ML-r²SCAN predicts that a (110) slab of Cu2SnS3 (Imm2) has an electron work function of 5.25 eV.